A fitted model's guesses (not simulated directly)

orthorhombic MgBa4Si2N6 in Fddd, P(Si) defect, in the growth that favours it most
functional: ML-r2SCAN with HSE06 band edges
remark: further charges may be stable
formation energy E_f of the defect with charge +1 for a Fermi level at the top of the valence band: -1.69 eV

orthorhombic YMnV9GeW6 in Pmmm
functional: ML-DFT-r2SCAN
Young's modulus E: 198 GPa

orthorhombic Ba3Sb2O in Pbam
functional: ML-r2SCAN+rVV10 and r2SCAN
highest infrared-active longitudinal optical mode frequency: 325 cm^-1

Mg2SiN3 in I-42m
functional: ML-DFT-r2SCAN
vib. free energy (100 K): 85.4 meV per atom

Be2V3Ag3H6Cl28 in C2/c
functional: ML-r2SCAN+rVV10 shifted to the HSE06 gap
RI at 589 nm: 2.17

monoclinic K2PuOs3O12 (potassium plutonium osmium oxide) in Pm
functional: ML-DFT-r2SCAN
maximum local moment m_max: 2.78 μ_B

Ti2BeNi23Ge7 in Pmmm
functional: ML-DFT-r2SCAN
⟨ε2^inter⟩ (800–2500 nm): 55.8

YNbGa in P4/nmm
functional: ML-DFT-r2SCAN
width of the hyperbolic frequency range: 0.015 eV